Task: estimate the ML-r2SCAN+rVV10 with HSE06 band edges result for rhombohedral CdCN₂(112̄0) grown on rhombohedral CdCN₂(011̄2), coincidence cell 2.
Answer: valence-band offset (film minus the substrate) 0.07 eV

Q: What does ML-r2SCAN+rVV10 with HSE06 band edges give for zinc-blende ZnTe(110) grown on orthorhombic Rb₂PtS₂(001)?
A: The valence-band offset (ZnTe minus Rb₂PtS₂) is -1.53 eV.

Q: What does ML-r2SCAN+rVV10 with HSE06 band edges give for Fm-3m Rb2Te(111) on I-42d CuInS2(110)?
A: The valence-band offset (Rb₂Te minus CuInS₂) is 0.20 eV.

Task: estimate the ML-r2SCAN+rVV10 with HSE06 band edges result for trigonal La₂O₂S(0001) grown on cubic MgAl₂O₄(110), coincidence cell 2.
Answer: valence-band offset (La₂O₂S minus MgAl₂O₄) 1.43 eV

Task: estimate the ML-r2SCAN+rVV10 with HSE06 band edges result for orthorhombic GeSe(100) grown on SnSe(100) [Pnma].
Answer: valence-band offset (GeSe minus SnSe) -0.12 eV

Q: What does ML-r2SCAN+rVV10 with HSE06 band edges give for Fddd RuAl2(111) on Pnnm InS(100)?
A: The valence-band offset (RuAl₂ minus InS) is 2.11 eV.

Task: estimate the ML-r2SCAN+rVV10 with HSE06 band edges result for P21/c XeF4(100) on Pnma SrCaGe(101).
Answer: valence-band offset (XeF₄ minus SrCaGe) -2.42 eV

Task: estimate the ML-r2SCAN+rVV10 with HSE06 band edges result for monoclinic AlGa₃N₄(010) [wurtzite (11-20)] grown on cubic CdS(110).
Answer: valence-band offset (AlGa₃N₄ minus CdS) -0.20 eV

Task: estimate the ML-r2SCAN+rVV10 with HSE06 band edges result for I-42d SiO2(110) on Pnma LaYO3(100).
Answer: valence-band offset (SiO₂ minus LaYO₃) -2.11 eV

Q: What does ML-r2SCAN+rVV10 with HSE06 band edges give for hexagonal MgTe(101̄0) grown on rhombohedral AgScO₂(011̄2)?
A: The valence-band offset (MgTe minus AgScO₂) is 1.21 eV.

Task: estimate the ML-r2SCAN+rVV10 with HSE06 band edges result for P4/mbm RbAlF4(111) on R-3m Al4C3(0001).
Answer: valence-band offset (RbAlF₄ minus Al₄C₃) -6.36 eV

Q: What does ML-r2SCAN+rVV10 with HSE06 band edges give for F-43m AlP(110) on F-43m TiNiSn(110)?
A: The valence-band offset (AlP minus TiNiSn) is -1.09 eV.

Task: estimate the ML-r2SCAN+rVV10 with HSE06 band edges result for cubic ZnSe(110) grown on rhombohedral MnTiO₃(011̄2).
Answer: valence-band offset (ZnSe minus MnTiO₃) 0.54 eV

Task: estimate the ML-r2SCAN+rVV10 with HSE06 band edges result for orthorhombic LaGaO₃(100) grown on trigonal SiO₂(011̄1).
Answer: valence-band offset (LaGaO₃ minus SiO₂) 1.29 eV

Task: estimate the ML-r2SCAN+rVV10 with HSE06 band edges result for hexagonal MoS₂(0001) grown on tetragonal ZnGa₂S₄(100).
Answer: valence-band offset (MoS₂ minus ZnGa₂S₄) 2.36 eV

Q: What does ML-r2SCAN+rVV10 with HSE06 band edges give for B1 NaI(110) grown on trigonal InSiTe₃(0001)?
A: The valence-band offset (NaI minus InSiTe₃) is -0.73 eV.

Task: estimate the ML-r2SCAN+rVV10 with HSE06 band edges result for orthorhombic ScAlN₂(100) [wurtzite (11-20)] grown on pyrite-type RuTe₂(100).
Answer: valence-band offset (ScAlN₂ minus RuTe₂) -0.49 eV

Q: What does ML-r2SCAN+rVV10 with HSE06 band edges give for cubic BaO(100) grown on cubic InP(110)?
A: The valence-band offset (BaO minus InP) is -1.01 eV.

Task: estimate the ML-r2SCAN+rVV10 with HSE06 band edges result for Fm-3m SrS(100) on P-3m1 CaCd2P2(0001).
Answer: valence-band offset (SrS minus CaCd₂P₂) -1.79 eV

Q: What does ML-r2SCAN+rVV10 with HSE06 band edges give for cubic CdS(111)A grown on cubic Cs₂PtCl₆(111)?
A: The valence-band offset (CdS minus Cs₂PtCl₆) is 1.94 eV.

Task: estimate the ML-r2SCAN+rVV10 with HSE06 band edges result for rock-salt LiF(100) grown on tetragonal HfO₂(100), coincidence cell 2.
Answer: valence-band offset (LiF minus HfO₂) -3.08 eV

Task: estimate the ML-r2SCAN+rVV10 with HSE06 band edges result for cubic SrCl₂(110) grown on tetragonal Bi₂O₂Se(103).
Answer: valence-band offset (SrCl₂ minus Bi₂O₂Se) -2.00 eV

Task: estimate the ML-r2SCAN+rVV10 with HSE06 band edges result for Fd-3m ZnGa2O4(110) on Fm-3m NaH(100).
Answer: valence-band offset (ZnGa₂O₄ minus NaH) -1.66 eV

Q: What does ML-r2SCAN+rVV10 with HSE06 band edges give for tetragonal Si₃Ge(210) [diamond structure (310)] grown on tetragonal BaTiO₃(100)?
A: The valence-band offset (Si₃Ge minus BaTiO₃) is 2.87 eV.

Q: What does ML-r2SCAN+rVV10 with HSE06 band edges give for tetragonal Ba₃SiO₅(110) grown on tetragonal SnO(001)?
A: The valence-band offset (Ba₃SiO₅ minus SnO) is -2.30 eV.

Task: estimate the ML-r2SCAN+rVV10 with HSE06 band edges result for cubic CaS(100) grown on hexagonal MoTe₂(0001).
Answer: valence-band offset (CaS minus MoTe₂) -0.39 eV

Q: What does ML-r2SCAN+rVV10 with HSE06 band edges give for kesterite Cu₂ZnSnS₄(100) grown on hexagonal WSe₂(0001)?
A: The valence-band offset (Cu₂ZnSnS₄ minus WSe₂) is -1.05 eV.

Q: What does ML-r2SCAN+rVV10 with HSE06 band edges give for cubic CdF₂(111) grown on double perovskite Ca₃WO₆(001), coincidence cell 4?
A: The valence-band offset (CdF₂ minus Ca₃WO₆) is -2.03 eV.

Q: What does ML-r2SCAN+rVV10 with HSE06 band edges give for orthorhombic AlGaN₂(010) [wurtzite (10-10)] grown on hexagonal LaSeF(0001)?
A: The valence-band offset (AlGaN₂ minus LaSeF) is -0.98 eV.

Q: What does ML-r2SCAN+rVV10 with HSE06 band edges give for β-In₂S₃(001) grown on cubic Bi₄Si₃O₁₂(110)?
A: The valence-band offset (In₂S₃ minus Bi₄Si₃O₁₂) is 0.97 eV.

Q: What does ML-r2SCAN+rVV10 with HSE06 band edges give for cubic InSb(110) grown on tetragonal AgTcO₄(001), coincidence cell 2?
A: The valence-band offset (InSb minus AgTcO₄) is 2.30 eV.

Q: What does ML-r2SCAN+rVV10 with HSE06 band edges give for cubic LaAlO₃(110) grown on cubic Ba₂MgWO₆(100), coincidence cell 3?
A: The valence-band offset (LaAlO₃ minus Ba₂MgWO₆) is -0.03 eV.